formula, symmetry, method, resistivity ρ at 300 K [μΩ·cm]
tetragonal Mn-Ni-Pt-Zn compound MnNiPtZn, I-4m2, ML-GGA-PBEsol, 10.3
ZrV4Ru5, P4/mmm, ML-r²SCAN, 54
Sc2CrMn3, C2, ML-r²SCAN, 104
cubic Co-Fe-Al compound Co2FeAl, F-43m, ML-r²SCAN, 6.0
tetragonal PmPt2B2C, I4/mmm, ML-r²SCAN, 36.8
cubic CaZr4Si3Ag2Pd, P2_13, ML-r²SCAN, 120
tetragonal Pd-Ga-Bi compound Pd5GaBi, P4/mmm, ML-r²SCAN, 13.9
Ti4VGe3, I4/mcm, ML-PBEsol+SOC, 105
cubic In-V compound InV3, Pm-3m, ML-r²SCAN, 92
Y5Ni3C4, P4/mbm, ML-r²SCAN, 77
hexagonal titanium zirconium nitride (Ti2ZrN3), P6_3/mmc, ML-r²SCAN, 46.4
tetragonal Fe-Pt compound Fe2Pt, I4/mmm, ML-r²SCAN, 5.4
SrAgGe3, I4mm, ML-r²SCAN, 21.2
orthorhombic Ca3Sc3Cu4Ge8Rh4, Fdd2, ML-r²SCAN, 71
Sr12CaLa2Ag15, P4/mmm, ML-GGA-PBEsol, 28.7
Zn4Ga4Ir3Au, P2/m, ML-r²SCAN, 20.0